an In$_x$Ga$_{1-x}$P (x = 0.1875)/Al$_{0.8125}$Ga$_{0.1875}$As$_{0.625}$P$_{0.375}$ heterostructure, (110) orientation, at the in-plane lattice constant of GaAs was studied in ML-HSE06+SOC (remark: this method failed a lab check), where its valence band offset E$_v$(In$_{0.1875}$Ga$_{0.8125}$P) − E$_v$(Al$_{0.8125}$Ga$_{0.1875}$As$_{0.625}$P$_{0.375}$) equals 0.19 eV.

Within ML-HSE06+SOC, GaAs0.0625Sb0.9375/In0.625Al0.1875Ga0.1875As0.875Sb0.125 on GaAs0.375Sb0.625(110) (remark: this method failed a lab check) is found to have a valence band offset E$_v$(GaAs$_{0.0625}$Sb$_{0.9375}$) − E$_v$(In$_{0.625}$Al$_{0.1875}$Ga$_{0.1875}$As$_{0.875}$Sb$_{0.125}$) of 0.69 eV.

a ZnSe$_{1-x}$Te$_x$ (x = 0.4375)/AlAs$_{1-x}$Sb$_x$ (x = 0.8125) heterostructure, (110) orientation, at the in-plane lattice constant of InP was studied in ML-HSE06+SOC (remark: this method failed a lab check), where its valence band offset E$_v$(ZnSe$_{0.5625}$Te$_{0.4375}$) − E$_v$(AlAs$_{0.1875}$Sb$_{0.8125}$) equals -0.92 eV.

an In$_x$Al$_{1-x}$As (x = 0.5625)/GaSb heterostructure, (001) orientation, at the in-plane lattice constant of InAs was studied in ML-HSE06+SOC (remark: this method failed a lab check), where its valence band offset E$_v$(In$_{0.5625}$Al$_{0.4375}$As) − E$_v$(GaSb) equals -0.72 eV.